compound	method	remark	mean coordination number ⟨r⟩
non-crystalline B74H20N6 (2.446 g/cm3)	ML-r2SCAN+rVV10	a learned potential made the glass; the potential biases the coordination	6
non-crystalline P33Te29Se38 (at.%)	ML-r2SCAN+rVV10	a learned potential made the glass	2
amorphous Co25B40Ni28Si7	ML-DFT (r2SCAN)	a learned potential made the glass	11
a-Cu50Co41Si9 (at.%)	ML-DFT (r2SCAN)	a learned potential made the glass	12
a-Co67Ni10Ge7B16 (at.%)	ML-DFT (r2SCAN)	a learned potential made the glass	12
non-crystalline Ge39Se18S43 (at.%)	ML-r2SCAN+rVV10	a learned potential made the glass	3
a-Co65Fe25Y10 (at.%)	ML-DFT (r2SCAN)	a learned potential made the glass	12
amorphous B62Si24Zr14	ML-DFT (r2SCAN)	a learned potential made the glass	9
non-crystalline Mo13Si87 (at.%, 2.122 g/cm3)	ML-r2SCAN+rVV10	a learned potential made the glass; the potential biases the coordination	4
non-crystalline Ge24As2Se74 (at.%)	ML-r2SCAN+rVV10	a learned potential made the glass	2
non-crystalline Se90B10	ML-r2SCAN+rVV10	a learned potential made the glass	2
a-Ti45Zr34Fe21 (at.%)	ML-DFT (r2SCAN)	a learned potential made the glass	12
non-crystalline Zr90N7H3 (at.%, 2.344 g/cm3)	ML-r2SCAN+rVV10	a learned potential made the glass; the potential biases the coordination	9
non-crystalline Ta52N36H12 (at.%, 2.640 g/cm3)	ML-r2SCAN+rVV10	a learned potential made the glass; the potential biases the coordination	6
amorphous Sb37Ge10La38S15	ML-r2SCAN+rVV10	a learned potential made the glass	6
non-crystalline Sr16Si20As23Sb41 (at.%)	ML-r2SCAN+rVV10	a learned potential made the glass	4